Predictions of a model fitted to DFT for known or invented materials (not first-principles results)

Crystal	Space group	Method	Result
Na3GaSbAs	Pbcn, #60	ML-r2SCAN+rVV10 shifted to the HSE06 gap	birefringence at 589 nm 1.13
CaGa4Al2	Cmcm, #63	ML-DFT-r2SCAN	interband part of Im ε(ω) at a photon energy of 2 eV 37.0